{"compound": "barium zinc oxide (BaZn3O4)", "space_group": "Cm, No. 8", "system": "point defect V_Zn, in the growth that favours it most", "method": "ML-r²SCAN with HSE06 band edges", "remark": "further charges may be stable", "formation energy for E_F in the middle of the band gap [eV]": 2.56}
{"compound": "RbOH·3H2O", "space_group": "P21/c", "system": "O vacancy, in the growth that favours it most", "method": "ML-r²SCAN+rVV10 with HSE06 band edges", "remark": "further charges may be stable", "formation energy for E_F in the middle of the band gap [eV]": 1.18}
{"compound": "zinc tin oxide (ZnSnO3)", "space_group": "R-3, No. 148", "system": "point defect H_i, in the growth that favours it most", "method": "ML-r²SCAN with HSE06 band edges", "remark": "further charges may be stable", "formation energy for E_F in the middle of the band gap [eV]": -0.42}
{"compound": "ordered Ge0.875Si0.125O2", "space_group": "Fmmm, No. 69", "system": "point defect O_Si, in the growth that favours it most", "method": "ML-r²SCAN with HSE06 band edges", "remark": "further charges may be stable", "formation energy for E_F in the middle of the band gap [eV]": 7.60}